Surrogate-model predictions

surrogate HSE06 run on low quartz (SiO2), Ga_Si-Sn_Si pair finished: stabilization energy of the pair in Ga_Si(+1) + Sn_Si(0) → Ga_Si–Sn_Si(+1) = 0.17 eV
ML-estimated HSE06 run on alpha-Al2O3 in R-3c, I_O-Cl_i complex (remark: shallow levels aren't counted) finished: +1/0 thermodynamic level below the CBM = 4.11 eV
surrogate HSE06 run on β-Ga2O3, complex of Hf substituting for Ga and substitutional W on the Ga sublattice (remark: shallow levels aren't counted) finished: (+2/+1) level measured from the valence band maximum = 3.16 eV
surrogate HSE06 run on polar orthorhombic HfO2, N on O's site next to interstitial Mn (remark: shallow levels aren't counted) finished: transition level above valence band (+1/0) = 3.17 eV